Estimates for ideal, clean interfaces

Task: estimate the ML-predicted r²SCAN+rVV10 result for P-3m1 TiTe2(0001) on P6222 NbSi2(0001).
Answer: separation work 1 J/m^2

Q: What does ML-predicted r²SCAN+rVV10 give for Pt(100) (Fm-3m) on a Sr(10-11) (P63/mmc) substrate?
A: The separation work is 3.3 J/m^2.

Task: estimate the ML-predicted r²SCAN+rVV10 result for the TaN(001) (rock salt structure)–Pb(111) interface (remark: this method has passed no lab check, and failed one on pairs that react).
Answer: ideal work of separation (W_sep) 1.2 J/m^2

Task: estimate the ML-predicted r²SCAN+rVV10 result for Ag2ZnSiS4(010) (Pc) on a SrIn2O4(101) (Pnma) substrate.
Answer: separation work 0.5 J/m^2

Q: What does ML-predicted r²SCAN+rVV10 give for WC(10-11) (P-6m2) on a La(0001) (P63/mmc) substrate?
A: The separation work is 3.2 J/m^2.

Task: estimate the ML-predicted r²SCAN+rVV10 result for Cmcm Zr3AlN(001) on I4/mmm Bi2O2Se(101) (remark: this method failed a lab check: work of separation).
Answer: separation work 2.5 J/m^2

Q: What does ML-predicted r²SCAN+rVV10 give for SnO2(101) (P42/mnm) on a RuAs2(010) (Pnnm) substrate?
A: The separation work is 1.4 J/m^2.

Task: estimate the ML-predicted r²SCAN+rVV10 result for P21/c SrBiO3(011) on R-3 CaSnF6(01-12).
Answer: separation work 0.7 J/m^2

Task: estimate the ML-predicted r²SCAN+rVV10 result for TbTe(100) (Fm-3m) on a PdAs2(110) (Pa-3) substrate.
Answer: separation work 1.4 J/m^2

Q: What does ML-predicted r²SCAN+rVV10 give for Ta5Si3(101) (I4/mcm) on a PtCoO2(0001) (R-3m) substrate?
A: The separation work is 6.5 J/m^2.

Task: estimate the ML-predicted r²SCAN+rVV10 result for the YTaO4(−111) (M′-fergusonite type)–Ca(111) interface (remark: this method failed a lab check: a work of adhesion's change between two substrates).
Answer: ideal work of separation (W_sep) 1.1 J/m^2

Q: What does ML-predicted r²SCAN+rVV10 give for P63/mmc Tl(10-10) on R-3 MgTiO3(01-12) (remark: this method failed a lab check: work of separation)?
A: The separation work is 0.5 J/m^2.